| formula | space group | system | theory | remark | transition level ε(0/1-) measured from the VBM [eV] |
|---|---|---|---|---|---|
| hexagonal Mo1 O1 Se1 | P63mc, hexagonal | V_Se center | ML-r2SCAN+rVV10 with HSE06 band edges | further charges may be stable | 0.96 |
| monoclinic BiAsO4 (bismuth arsenate) | P21/c, monoclinic | Sn_Bi center | ML-HSE06 | further charges may be stable | 2.45 |
| ZnAs2O4 | P21/c | N on O's site | ML-HSE06 | further charges may be stable | 1.73 |
| hexagonal SnS2 (tin disulfide) | P63mc, hexagonal | B_Sn center | ML-r2SCAN+rVV10 with HSE06 band edges | further charges may be stable | 1.03 |
| trigonal La2O3 (lanthanum oxide) | P-3m1, trigonal | Eu_La center | ML-r2SCAN with HSE06 band edges | further charges may be stable | 3.46 |
| tetragonal Ba2SnO4 (barium orthostannate) | I4/mmm, tetragonal | Al_Sn center | ML-HSE06 | further charges may be stable | 0.98 |
| orthorhombic Bi1 Mg1 Sb1 Sr2 | Cmc21, orthorhombic | C_Sb center | ML-r2SCAN+rVV10 with HSE06 band edges | further charges may be stable | 0.49 |
| tetragonal BaS3 (barium trisulfide) | P-421m, tetragonal | As_S center | ML-r2SCAN+rVV10 with HSE06 band edges | further charges may be stable | 1.23 |
| orthorhombic Cd1 Cs1 Er1 Te3 | Cmcm, orthorhombic | Li_Cd center | ML-r2SCAN+rVV10 with HSE06 band edges | further charges may be stable; 4f levels left out | 0.11 |
| orthorhombic As2 Ba1 Zn2 | Pnma, orthorhombic | Fe_Zn center | ML-r2SCAN with HSE06 band edges | further charges may be stable | 0.59 |
| ordered inverse spinel zinc orthostannate | P4122, tetragonal | Li_Zn center | ML-r2SCAN with HSE06 band edges | further charges may be stable | 0.83 |
| Ag3NWO3 | R3c | N on O's site | ML-r2SCAN with HSE06 band edges | further charges may be stable | 0.87 |